# Estimates from a network trained on simulations for materials that may not exist

1. orthorhombic CaZrNiMoPt12 (space group Pccm, orthorhombic): ML-r2SCAN resistivity ρ at 300 K 32.4 μΩ·cm
2. triclinic barium calcium tin oxide (BaCa2Sn9O12) (space group P-1, triclinic): ML-r2SCAN clamped-ion dielectric permittivity ε(∞) 5.54
3. trigonal praseodymium oxysulfide (space group P-3m1, trigonal), O–S exchange defect, charge: 0: ML-r2SCAN antisite pair formation energy (nearby sites) 3.32 eV
4. a-SiYMgOxNy (Si:Y:Mg = 48:36:16, O:N = 64:36): ML-r2SCAN (remark: a learned potential made the glass) E_form -2.55 eV/atom
5. a-Ta0.15Te0.85: ML-r²SCAN with HSE06's shift (remark: a learned potential made the glass; this method failed a lab check) estimated E_Tauc 0.76 eV
6. Im-3m Ta(110) on P63/mmc MgMoN2(10-12): ML-r²SCAN+rVV10 with HSE06 band edges (remark: this method failed a lab check) n-type Schottky barrier 1.00 eV
7. tetragonal Ga6Cu3Ag3S8O4 (space group I-4, tetragonal): ML-HSE06 clamped-ion dielectric permittivity ε(∞) 5.39
8. GaAl2As3 (space group P61): ML-r2SCAN bulk elastic modulus 74 GPa
9. a-Al0.5P0.3Si0.2O1.9: ML-r²SCAN+rVV10 (remark: a learned potential made the glass) E_form -2.90 eV/atom
10. orthorhombic RbCuTeS3 (space group Pbca, orthorhombic): ML-r²SCAN+rVV10 elastic shear modulus 13.5 GPa
11. Co3TiO4 (space group P21/c): ML-r²SCAN+U conduction-band effective mass 3.0 m₀
12. La3ScO2 (space group I4/mmm), (101) surface: ML-r²SCAN+rVV10 specific surface energy 1.07 J/m^2
13. orthorhombic PdN2Se (space group Cmcm, orthorhombic): ML-r²SCAN+rVV10 estimated bandgap energy 0.07 eV
14. MoRh3/4H-SiC(0001): ML-r²SCAN with HSE06 band edges (remark: this method failed a lab check) n-type Schottky barrier 1.85 eV
15. a-Sn0.69In0.17Zn0.08Ga0.06O1.805: ML-r²SCAN+rVV10 (remark: a learned potential made the glass) elastic modulus 124 GPa
16. amorphous B1O0.91N0.39 on 4H-SiC: ML-r²SCAN with hybrid band edges (remark: a learned potential made the glass; this method failed a lab check) conduction band offset (insulator minus the semiconductor) 3.44 eV